| Compound | Symmetry | Case | Theory | Lattice thermal conductivity of a polycrystal with 100 nm grains [W m⁻¹ K⁻¹] |
|---|---|---|---|---|
| C₈H₁₆CaO₉P₂ | No. 15 | for T = 300 K | ML-r2SCAN meta-GGA | 1.4 |
| beryllium sulfide | No. 136 | for T = 300 K | ML-r2SCAN+rVV10 | 31 |
| Sn₄TeSe₃ | No. 160 | for T = 300 K | ML-r2SCAN+rVV10 | 1.0 |
| CaY2Zr2O7F2 | P-1 | at 300 K | ML-r2SCAN meta-GGA | 2.8 |
| Rb₂LiVS₄ | No. 70 | for T = 300 K | ML-r2SCAN+rVV10 | 0.6 |
| Ce₂NiTeSeS₂O₁₄ | No. 2 | for T = 300 K | ML-r2SCAN meta-GGA | 1.3 |
| Mg₂TeS | No. 8 | for T = 300 K | ML-r2SCAN+rVV10 | 4.2 |
| La2FeGeO6 | P-1 | at 300 K | ML-r2SCAN+U | 2.5 |
| Y₇AlNb₈O₃₂ | No. 1 | for T = 300 K | ML-r2SCAN meta-GGA | 2.2 |
| Fe₂Al₂Sb₂O₉ | No. 55 | for T = 300 K | ML-r2SCAN meta-GGA | 3.5 |
| CoScTeO₆ | No. 102 | for T = 300 K | ML-r2SCAN+U | 11 |
| La3PdGa5O14 | P321 | at 300 K | ML-r2SCAN meta-GGA | 1.0 |
| NaErTe₂ | No. 15 | for T = 300 K | ML-r2SCAN meta-GGA | 1.4 |
| Co(IO3)2 | P21 | at 300 K | ML-r2SCAN meta-GGA | 1.8 |
| BaInReO₆ | No. 149 | for T = 300 K | ML-r2SCAN meta-GGA | 1.9 |
| Sc₂Se₂S | No. 63 | for T = 300 K | ML-r2SCAN meta-GGA | 2.7 |